## rhombohedral cobalt aluminum germanide (Co5Al2Ge2) (R-3m)
ML-DFT (r2SCAN) results
size of the spin polarisation at Fermi level: 3 %